Neural-network predictions (not simulated directly):

1. (001) Br6Cl5Na5Zn2 surface (P21/m, no. 11): ML-r2SCAN ionization energy 7.07 eV
2. (112) La2MoNdO8Tc surface (P21/m, no. 11): ML-r²SCAN+U (remark: 4f levels left out) ionization energy 4.23 eV
3. (0001) C2O6RbSm surface (R-3, no. 148): ML-r2SCAN (remark: 4f levels left out) ionization energy 4.70 eV
4. (100) Na2O5Te2 surface (P21/c, no. 14): ML-r2SCAN ionization energy 5.71 eV